Estimates from a network trained on simulations (not first-principles results)

| compound | functional | remark | reversible work per unit area to separate the interface into two free surfaces [J/m²] |
|---|---|---|---|
| Cu (111)–LiGaO2 (100) (β-NaFeO2 structure) interface | ML-r²SCAN+rVV10 | this method failed a lab check | 1.64 |
| In (101)–LaOCl (001) (matlockite structure) interface | ML-r²SCAN+rVV10 | this method failed a lab check | 0.28 |
| La(111) on LaPO4(001) (monazite structure) | ML-r²SCAN+rVV10 | this method failed a lab check | 1.16 |
| Ni (111)–CaMoO4 (001) (scheelite structure) interface | ML-r²SCAN+rVV10 | this method failed a lab check | 0.93 |